Estimates from a network trained on simulations (not first-principles results):

ML-r2SCAN+U predicts that V3B7O13Cl [R3c] (temperature: 300 K) has a v_median of heat-carrying phonons of 4.44 km s⁻¹.
ML-r2SCAN predicts that YMg2ZrTi2NiMo [P4/mmm] has a cohesive energy with SOC of 4.11 eV atom⁻¹.